| Formula | Symmetry | System | Functional | Remark | Result |
|---|---|---|---|---|---|
| junction between PbTiO3 and La0.5Bi0.5In0.5Y0.5O3 on a (001) Ba0.5Pb0.5TiO3 substrate | - | - | an ML model of a dielectric-dependent hybrid + SOC | this method failed a lab check | barrier height for electrons going from PbTiO3 to La0.5Bi0.5In0.5Y0.5O3 1.52 eV |
| tetragonal BiOI(001)/monoclinic ScAl3N4(010) [wurtzite (11-20)] | - | - | ML-r²SCAN+rVV10 with HSE06 band edges | - | barrier height for holes going from BiOI to ScAl3N4 -0.95 eV |
| CuBi3 | R-3m | (10-11)-oriented surface | ML-r²SCAN+rVV10 | - | electron work function 4.19 eV |
| Pb5Sb3O12F | P6_3/m | (10-10)-oriented surface, from the bulk band edges | ML-r²SCAN | - | ionization energy 6.19 eV |
| GaN channel with an amorphous Ga0.6Ca0.4O1.11N0.12 dielectric | - | - | ML-r²SCAN with hybrid band edges | a learned potential made the glass; this method failed a lab check | barrier height for electrons going from GaN to Ga0.6Ca0.4O1.11N0.12 0.70 eV |
| YW | Pm-3m | - | ML-r²SCAN | - | ρ(300 K) 41.0 uOhm cm |
| TaN(110)/1L-GaS contact | - | - | ML-r²SCAN+rVV10 with HSE06 band edges | this method failed a lab check | E_c − E_F at the interface 1.17 eV |
| amorphous Sb19Si20Ga61 | - | - | ML-r²SCAN+D3 | a learned potential made the glass | predicted band gap excluding tail states 1.49 eV |